Estimates from a network trained on simulations for materials that may not exist (not simulated directly)

When TlHZnO$_{2}$ (Pnna) is calculated with ML-r2SCAN, the estimated bandgap energy is 2.27 eV.